Machine-learning estimates, not calculations

estimated HSE06 gives Cl on O's site next to Te on O's site in sapphire (Al2O3) (remark: shallow levels aren't counted) a thermodynamic charge transition level (+2/+1) from the valence band of 1.83 eV. ML-predicted HSE06 gives Lu on Si's site next to Sr on C's site in 4H-SiC (remark: shallow levels aren't counted) a +1/0 level, VBM-referenced of 1.41 eV. ML-estimated HSE06 predicts that a single Ni interstitial paired with a single Ti atom replacing Hf at nearest-neighbour distance in monoclinic HfO2 [P21/c] has a binding energy of the complex formed via Ti_Hf(0) + Ni_i(+3) → Ti_Hf–Ni_i(+3) of 0.43 eV. ML-predicted HSE06 predicts that the Ag_Si-B_Si pair in Si-I has a binding energy (Fermi level at the conduction band's bottom) of -0.11 eV. ML-predicted HSE06 gives the Sn_Ga substitutional defect paired with the Ga_O substitutional defect at nearest-neighbour distance in β-Ga2O3 (remark: shallow levels aren't counted) a position of the +2/+1 level above the VBM of 2.57 eV. surrogate HSE06 gives a complex of Ta on the Zr sublattice and the In_Zr substitutional defect at nearest-neighbour separation in monoclinic ZrO2 a binding energy (Fermi level at the host's own trapped hole's level) of -0.05 eV. ML-predicted HSE06 predicts that a nearest-neighbor pair of Fe substituting for Al and Be substituting for Al in wurtzite AlN [P63mc] (remark: shallow levels aren't counted) has a -1/-2 level below the conduction band minimum of 1.66 eV.